Estimates for ideal, clean interfaces

ML-predicted r2SCAN+rVV10 run on FeNi(001)/TiSi(210) interface finished: ideal work of separation = 4.19 J/m^2
ML-predicted r2SCAN+rVV10 run on Re(10-10)/Fe3Si(111) interface finished: ideal work of separation = 4.85 J/m^2